Properties predicted by machine learning for possibly hypothetical materials

Within ML-r2SCAN with HSE06's shift, amorphous Zr–Ti–Si–Hf–O (16.3 at.% Zr, 7.7 at.% Ti, 7.3 at.% Si, 2 at.% Hf and 66.7 at.% O) (remark: a learned potential made the glass; this method failed a lab check) is found to have a predicted optical band gap E_g from the Tauc plot of 4.47 eV.
Within ML-r2SCAN with HSE06's shift, amorphous Sn–Y–In–Zr–O (18.7 at.% Sn, 8.3 at.% Y, 7.6 at.% In, 1.4 at.% Zr and 64 at.% O) (remark: a learned potential made the glass; this method failed a lab check) is found to have a predicted optical band gap E_g from the Tauc plot of 2.93 eV.